# Machine-learning estimates for known or invented materials

Calculations on Se9H6O8Pb2 (#2) with ML-r2SCAN+rVV10 yield a gap to the next-higher conduction band of 0.09 eV.
With ML-r2SCAN meta-GGA, we obtain for Na3Ca2SiTe6O3 (#62) a gap to the next-higher conduction band of 0.05 eV.
With ML-r2SCAN+rVV10, we obtain for K2TlAs (#11) a gap to the next-higher conduction band of 0.31 eV.
Calculations on KNaLiBr3 (#11) with ML-r2SCAN+rVV10 yield a gap to the next-higher conduction band of 1.29 eV.